Estimates from a network trained on simulations for materials that may not exist:

- amorphous Zr19N39Sb30H12 at 2.138 g/cm³: ML-r2SCAN+rVV10 (remark: a learned potential made the glass) per-atom formation energy -0.62 eV atom⁻¹
- bcc W(110) contact on ZrSe₂(0001): ML-r2SCAN+rVV10 with HSE06 band edges (remark: this method failed a lab check) n-type Schottky barrier 0.14 eV
- orthorhombic AuCu₃GaF₁₁ [Cmmm]: ML-DFT (r2SCAN) (remark: without LO-TO splitting) maximum zone-center phonon frequency (no LO-TO splitting) 565 cm⁻¹
- cubic GaPtHf₆(321) surface [Pm3̄]: ML-DFT (r2SCAN) surface energy 1.98 J m-2